# Values estimated by a neural network

At the ML-HSE06 + spin-orbit coupling level, the Zn<sub>0.625</sub>Mg<sub>0.375</sub>S<sub>0.625</sub>Se<sub>0.375</sub>/Al<sub>0.25</sub>Ga<sub>0.75</sub>As<sub>0.25</sub>Sb<sub>0.75</sub> heterojunction (substrate: InP(001)) (remark: this method failed a lab check) shows a hole barrier from Zn<sub>0.625</sub>Mg<sub>0.375</sub>S<sub>0.625</sub>Se<sub>0.375</sub> into Al<sub>0.25</sub>Ga<sub>0.75</sub>As<sub>0.25</sub>Sb<sub>0.75</sub> of -1.89 eV.

According to ML-HSE06 + spin-orbit coupling, the MgSTe (68.75% Te)/InAlAs (62.5% In) heterojunction (substrate: GaSb(001)) (remark: this method failed a lab check) has a hole barrier from MgS<sub>0.3125</sub>Te<sub>0.6875</sub> into In<sub>0.625</sub>Al<sub>0.375</sub>As of -0.74 eV.